Approximate values from a learned model for known or invented materials (not first-principles results):

hexagonal gallium(II) sulfide (GaS) in P6<sub>3</sub>/mmc, Li in an interstitial position by an ML model of the study of a defect (r²SCAN+rVV10, against HSE06's band edges) (remark: further charges may be stable) -> defect's formation energy in mid-gap, under the growth that favours it 0.43 eV
tetragonal HgMn<sub>3</sub>S<sub>4</sub> in P-4m2, substitutional In on the Mn site, optimal growth conditions for forming the defect by ML-r²SCAN+rVV10 with HSE06 band edges (remark: further charges may be stable) -> formation energy with Fermi level in mid gap 0.34 eV
monoclinic Zn<sub>2</sub>Si<sub>2</sub>SbP<sub>3</sub> in C2, C in an interstitial position by an ML model of the study of a defect (r²SCAN+rVV10, against HSE06's band edges) (remark: further charges may be stable) -> defect's formation energy in mid-gap, under the growth that favours it 3.78 eV
orthorhombic In<sub>2</sub>SiO<sub>5</sub> in Immm, vacant O site, optimal growth conditions for forming the defect by ML-r²SCAN with HSE06 band edges (remark: further charges may be stable) -> formation energy with Fermi level in mid gap -0.42 eV
orthorhombic K<sub>2</sub>Mg<sub>3</sub>GeAs<sub>4</sub> in C222, K-on-Ge antisite defect, optimal growth conditions for forming the defect by ML-r²SCAN with HSE06 band edges (remark: further charges may be stable) -> formation energy with Fermi level in mid gap 2.83 eV
monoclinic Sn<sub>2</sub>Se<sub>3</sub>SN<sub>4</sub> in C2/m, substitutional Te on the N site, optimal growth conditions for forming the defect by ML-r²SCAN with HSE06 band edges (remark: further charges may be stable) -> formation energy with Fermi level in mid gap 1.61 eV
SrZr(AsO4)2 in P-1, interstitial Zr, in the growth that favours it most by ML-r²SCAN with HSE06 band edges (remark: further charges may be stable) -> formation energy with Fermi level in mid gap 4.24 eV
orthorhombic Mg<sub>2</sub>GeTiN<sub>4</sub> in Pmn2<sub>1</sub>, H in an interstitial position by an ML model of the study of a defect (r²SCAN, against HSE06's band edges, with one trapped carrier's self-interaction removed) (remark: further charges may be stable) -> defect's formation energy in mid-gap, under the growth that favours it 1.10 eV
cubic Be<sub>26</sub>AlSi<sub>10</sub>P<sub>29</sub> in Pn-3, vacant Be site, optimal growth conditions for forming the defect by ML-r²SCAN+rVV10 with HSE06 band edges (remark: further charges may be stable) -> formation energy with Fermi level in mid gap 1.01 eV
monoclinic BiSbSe<sub>3</sub> in P2/m, vacant Se site, optimal growth conditions for forming the defect by ML-r²SCAN+rVV10 with HSE06 band edges (remark: further charges may be stable) -> formation energy with Fermi level in mid gap 0.82 eV
Ag2Ga2Te3S in C2, Te on S's site, in the growth that favours it most by ML-r²SCAN+rVV10 with HSE06 band edges (remark: further charges may be stable) -> formation energy with Fermi level in mid gap -0.04 eV
cubic lanthanum gallium garnet (La<sub>3</sub>Ga<sub>5</sub>O<sub>12</sub>) in Ia-3d, H in an interstitial position by an ML model of the study of a defect (r²SCAN, against HSE06's band edges) (remark: further charges may be stable) -> defect's formation energy in mid-gap, under the growth that favours it 0.38 eV
alumotantite (aluminum tantalate), substitutional Ge on the Al site, optimal growth conditions for forming the defect by ML-r²SCAN with HSE06 band edges (remark: further charges may be stable) -> formation energy with Fermi level in mid gap -0.54 eV
Ag2SnO2S in Cmc21, Sn vacancy, in the growth that favours it most by ML-r²SCAN+rVV10 with HSE06 band edges (remark: further charges may be stable) -> formation energy with Fermi level in mid gap 2.59 eV
tetragonal Cu<sub>2</sub>GaAlTe<sub>4</sub> in I-4, substitutional Sb on the Te site, optimal growth conditions for forming the defect by ML-r²SCAN+rVV10 with HSE06 band edges (remark: further charges may be stable) -> formation energy with Fermi level in mid gap 0.48 eV
monoclinic FeGa<sub>3</sub>O<sub>6</sub> in P2<sub>1</sub>/m, O self-interstitial by an ML model of the study of a defect (r²SCAN, against HSE06's band edges) (remark: further charges may be stable) -> defect's formation energy in mid-gap, under the growth that favours it 3.06 eV
triclinic Ag<sub>2</sub>CdZn<sub>3</sub>Ga<sub>2</sub>S<sub>8</sub> in P1, substitutional Al on the Zn site, optimal growth conditions for forming the defect by ML-r²SCAN with HSE06 band edges (remark: further charges may be stable) -> formation energy with Fermi level in mid gap 0.09 eV
cubic silicon (Si) in Fd-3m, substitutional Ir by an ML model of the study of a defect (r²SCAN, against HSE06's band edges) (remark: further charges may be stable) -> defect's formation energy in mid-gap, under the growth that favours it 2.22 eV
monoclinic Al<sub>7</sub>BN<sub>8</sub> in Cm, vacant Al site, optimal growth conditions for forming the defect by ML-r²SCAN with HSE06 band edges (remark: further charges may be stable) -> formation energy with Fermi level in mid gap 5.57 eV
Bi4SnO7 in Pmn21, Bi on Sn's site, in the growth that favours it most by ML-r²SCAN with HSE06 band edges (remark: further charges may be stable) -> formation energy with Fermi level in mid gap -0.18 eV
CaBi2O4 in C2/m, O vacancy, in the growth that favours it most by ML-r²SCAN+rVV10 with HSE06 band edges (remark: further charges may be stable) -> formation energy with Fermi level in mid gap 0.16 eV
triclinic Hf<sub>3</sub>ZrO<sub>8</sub> in P-1, Al in an interstitial position by an ML model of the study of a defect (r²SCAN, against HSE06's band edges) (remark: further charges may be stable) -> defect's formation energy in mid-gap, under the growth that favours it -0.31 eV
zinc-blende magnesium sulfide, substitutional Cl on the S site, optimal growth conditions for forming the defect by ML-r²SCAN with HSE06 band edges (remark: further charges may be stable) -> formation energy with Fermi level in mid gap -0.32 eV
CuSn(PO4)2 in P21/m, N on O's site by an ML model of the study of a defect (r²SCAN, against HSE06's band edges) (remark: further charges may be stable) -> defect's formation energy in mid-gap, under the growth that favours it 3.24 eV